# Machine-learning estimates for materials that may not exist

ML-r2SCAN gives (Na,Sn)O_x-inserted amorphous SiO2/HfO2 (inserted cations: 75% Na, 25% Sn) (remark: a learned potential made the glass; this method failed a lab check; the HfO2 is largely crystalline) a threshold voltage shift of -1.262 V.
ML-r2SCAN+rVV10 with HSE06 band edges gives a Pd2Si(0001)/SiC2N4(100) Schottky contact, coincidence cell 2 (remark: this method failed a lab check) an electron injection barrier of 3.53 eV.
ML-r2SCAN+rVV10 predicts that Y8Mg3Te4Se (R-3m) has a plasma frequency of 2.28 eV.
ML-r2SCAN+rVV10 with HSE06 band edges gives the Y(10-10)/single-layer PtTe2 junction (remark: this method failed a lab check) an electron injection barrier of 1.18 eV.
ML-r2SCAN+rVV10 with HSE06 band edges predicts that the Ti(0001)/single-layer HfS2 junction (remark: this method failed a lab check) has an electron injection barrier of 0.56 eV.
ML-r2SCAN+rVV10 predicts that a dilute Au dopant in elemental bismuth (R-3m) has a solution energy relative to the elemental solute of 0.82 eV.
an ML model of a learned potential predicts that amorphous Si47Mg28V20Ti5 oxynitride with 24% N has a density ρ of 3.04 g/cc.
ML-evGW0 gives Sr2ZrO4 (strontium zirconium oxide) (P63/m) a predicted band-gap energy of 6.24 eV.
ML-r2SCAN+rVV10 predicts that TlCuSe4 (thallium copper selenide) (P212121) (temperature: 300) has an isotope-pure κ_ph at room temperature, averaged over directions (BTE, r2SCAN) of 0.37 W/m-K.
ML-r2SCAN+rVV10 predicts that a film of LiZn(100) on KN3(100), coincidence cell 2 (remark: this method failed a lab check) has an ideal work of separation (W_sep) of 0.43 J/m².
ML-r2SCAN with HSE06 band edges predicts that TiSb/AlP(001) (remark: this method failed a lab check) has an electron injection barrier of 0.50 eV.
ML-r2SCAN predicts that amorphous Al55Ti27Sb18 oxide (remark: a learned potential made the glass) has a predicted E_g including tail states of 3.07 eV.